According to ML-r2SCAN, TiW₆Re₃ (R-3m) has an imaginary part of the interband dielectric function at 0.5 eV of 81.
According to ML-r2SCAN, Nb₂AlRu₃ (P4/mmm) has an imaginary part of the interband dielectric function at 0.5 eV of 40.7.
According to ML-r2SCAN, TaW₄Bi (P4/nmm) has an imaginary part of the interband dielectric function at 0.5 eV of 42.8.
According to ML-r2SCAN, YMg9Zn3 (C2/m) has an imaginary part of the interband dielectric function at 0.5 eV of 98.
At the ML-r2SCAN level, BaNiRuP2 (I-4m2) shows an imaginary part of the interband dielectric function at 0.5 eV of 30.9.
According to ML-r2SCAN, Y₂Al₂Ge₂Si (I4/mmm) has an imaginary part of the interband dielectric function at 0.5 eV of 32.9.
At the ML-r2SCAN level, Y₂FeHg₃ (P3m1) shows an imaginary part of the interband dielectric function at 0.5 eV of 62.
At the ML-r2SCAN level, SrIr₂BP (Pnma) shows an imaginary part of the interband dielectric function at 0.5 eV of 24.7.